niobium tetrafluoride? ML-estimated melting point is 752 kelvins.